FeWRu2 (111) (#225) was studied in ML-r2SCAN, where its work function equals 4.3 eV. a CoAl (110) coating on YVO4 (110) (zircon type) was studied in ML-r2SCAN+rVV10 with HSE06 band edges, where its electron barrier equals 0.4 eV. Within ML-r2SCAN+rVV10, Ac6Mn5Cr9Se40 (#166) is found to have a shear modulus of 23 GPa. Mg3P8Te3 (#11) was studied in ML-r2SCAN+rVV10, where its mean electron effective mass equals 0.5 m_e. Within ML-r2SCAN+rVV10, rubidium lead trichloride (#62) is found to have a hole mass of 0.7 m_e. Bi4Nb2O11 (#2) was studied in ML-r2SCANh, where its formation energy equals -2.0 eV/atom. an Ir (111) coating on NaTaO3 (010) (orthorhombic perovskite type) was studied in ML-r2SCAN+rVV10 with HSE06 band edges, where its electron barrier equals 1.0 eV. LuRh (212) (#123) was studied in ML-r2SCAN, where its work function equals 3.4 eV. Sc6PSe3S2 (#12) was studied in ML-r2SCAN, where its estimated band gap equals 0.0 eV. TiOs3 (#166) was studied in ML-r2SCAN, where its estimated band gap equals 0.0 eV. C4H6CdO6 (#2) was studied in ML-r2SCAN+rVV10, where its mean electron effective mass equals 5 m_e. BaThAs2 (#166) was studied in ML-HSE06, where its estimated band gap equals 0.6 eV. SiLaON glass (36.7 at.% Si, 6 at.% La, 7.5 at.% O and 49.9 at.% N) was studied in ML-r2SCAN+rVV10 (remark: a learned potential made the glass), where its formation energy equals -1.4 eV/atom. Within ML-r2SCAN with HSE06 band edges, a vacant calcium site (Va(Ca)) in RbCa2ReN4 (#31) (remark: further charges may be stable) is found to have a transition level above valence band (0/-1) of 1.0 eV. Sc7Sn2Te3Se4 (10-11) (#160) was studied in ML-RPBE, where its adsorption energy of O by RPBE equals -1.5 eV. Within ML-r2SCAN+rVV10, Rb2CaH2F2 (#139) is found to have an estimated band gap of 4.2 eV. the Td-WTe2/HfSe2 monolayer junction was studied in ML-r2SCAN+rVV10, where its unrelaxed work of separation equals 0.3 J/m². a Ta5Si3 (110) contact on PbSe (111) was studied in ML-r2SCAN+rVV10 with HSE06 band edges (remark: this method failed a lab check), where its electron barrier equals -0.4 eV. Ra4Re6O19 (#60) was studied in ML-r2SCAN+U, where its mean electron effective mass equals 5 m_e. Mg5Au4Ge (#123) was studied in ML-r2SCAN, where its plasma frequency equals 7.9 eV. Sr3ScMoO6 (#167) was studied in ML-r2SCAN, where its bulk modulus equals 120 GPa. Within ML-r2SCAN+rVV10 with HSE06 band edges, a sulfur-on-chlorine substitution (S(Cl)) in bismuth oxychloride (#129) (growth conditions most conducive to defect formation) (remark: further charges may be stable) is found to have a formation energy with Fermi level in mid gap of 0.9 eV. Within ML-r2SCAN, aluminum zinc tin oxide glass (Zn/(Al+Zn+Sn) = 0.21, Sn/(Al+Zn+Sn) = 0.17) (remark: a learned potential made the glass) is found to have a static dielectric constant of 11. Within ML-HSE06 with spin–orbit coupling, the Mg0.125Zn0.875Se/Sn0.03125Ge0.96875 heterojunction, pseudomorphic on GaAs(110) (remark: this method failed a lab check) is found to have a hole barrier from the first layer into the second of -1.7 eV. Within ML-r2SCAN, largely disordered Zr/amorphous ZrO2, interfacial oxygen 7 nm⁻² (remark: a learned potential made the glass) is found to have a unrelaxed work of separation of 3.4 J/m². Within ML-r2SCAN+rVV10, HfTiSn2AsTe (P4/nmm) is found to have a formation energy of -0.6 eV/atom. Within ML-HSE06, Li3Sm2NbTc2O11 (C2/m) (remark: 4f levels left out) is found to have an estimated band gap of 2.8 eV. Within ML-r2SCAN+U, Mg7V6ZnFe13O42 (#5) is found to have a formation energy of -2.2 eV/atom. Ba18Mg2Ag4Pd3Au3 (#1) was studied in ML-r2SCAN, where its shear modulus equals 8 GPa. a TiN (001) coating on NbC (110) (rock salt type) was studied in ML-r2SCAN+rVV10 (remark: this method failed a lab check), where its work of separation equals 2.7 J/m². A vacant fluorine site (Va(F)) in LiAgPd2F6 (#59) was studied in ML-HSE06 (remark: further charges may be stable), where its transition level above valence band (+1/0) equals 1.0 eV. Within ML-r2SCAN+rVV10, a film of Ta (110) on CuSbS2 (001) (remark: this method failed a lab check) is found to have a work of separation of 3.4 J/m².